At the ML-DFT-r2SCAN level, monoclinic Li₆PbSr₂O₆ (No. 6) shows a Young's modulus of 121 GPa.

At the ML-DFT-r2SCAN level, Zr3Ti9Al4V3Mo4 (P3m1) shows a Young's modulus of 149 GPa.

At the ML-DFT-r2SCAN level, orthorhombic TiTa₂Hf₂B₆ (No. 65) shows a Young's modulus of 513 GPa.

According to ML-DFT-r2SCAN, orthorhombic NaCN₂H (No. 57) has a Young's modulus of 38.4 GPa.

At the ML-DFT-r2SCAN level, monoclinic BaCuNiF₇ (No. 14) shows a Young's modulus of 85 GPa.

According to ML-r²SCAN+rVV10, CuY2S4 (Fd-3m) has a Young's modulus of 61 GPa.

At the ML-r²SCAN+D4 level, monoclinic WCl₃Sn (No. 12) shows a Young's modulus of 19.9 GPa.

At the ML-DFT-r2SCAN level, monoclinic Hf₂Sc₂Cu₃Pt (No. 7) shows a Young's modulus of 107 GPa.